# Predictions of a model fitted to DFT for materials that may not exist (not calculations)

Q: What does ML-r²SCAN give for LiZn$_4$Cu$_3$Pd$_3$Au (space group R3m)?
A: The ΔE$_f$ is -0.33 eV/atom.

Task: estimate the ML-r²SCAN result for Li2MgV4B10F2 (space group R-3m).
Answer: plasma energy ħω_p 2.34 eV

Task: estimate the ML-r2SCAN+rVV10 with HSE06 band edges result for Ir(111) on SrHfO3(001) (orthorhombic perovskite structure).
Answer: n-SBH 2.63 eV

Task: estimate the ML-r²SCAN result for LaMg$_8$Al$_3$ZnN$_{10}$ (space group P$\bar{1}$) (evaluated at temperature T = 300 K).
Answer: k$_L$ (no isotope scattering) 3.5 W/(m·K)